Machine-learning estimates, not calculations

[ML-HSE06] silicon, nearest-neighbour pair of Ga at a site normally held by Si and Se occupying one Si site (remark: shallow levels aren't counted): +1/0 charge-state transition energy above the VBM = 0.97 eV
[ML-predicted HSE06] monoclinic ZrO2 (space group P21/c), one Be atom in place of a host Zr atom directly beside the S-on-O substitution: stabilization energy of the pair in Be_Zr(0) + S_O(+6) → Be_Zr–S_O(+6) = 4.61 eV
[ML-predicted HSE06] zinc-blende ZnSe, diffusing Fe interstitials [+3]: migration barrier = 0.77 eV
[surrogate HSE06] hexagonal La2O3, 1NN complex of Ga occupying one La site with an interstitial O atom: equilibrium binding energy at mid-gap = 0.61 eV
[ML-HSE06] wurtzite AlN, Li on Al's site next to Si on N's site (remark: shallow levels aren't counted): transition level above valence band (-1/-2) = 3.49 eV
[ML-predicted HSE06] low quartz (SiO2), single N interstitial directly beside I at a site normally held by O: binding energy (positive if they attract) (Fermi level at the valence band's top) = -1.38 eV
[ML-predicted HSE06] α-Al2O3, nearest-neighbour pair of the Be-on-Al substitution and Hf on the Al sublattice: charge-conserving binding energy for Be_Al(0) + Hf_Al(+1) → Be_Al–Hf_Al(+1) = 0.4 eV
[ML-predicted HSE06] zircon-type HfSiO4, Mg_Si-Re_Si pair: neutral binding energy = 5.69 eV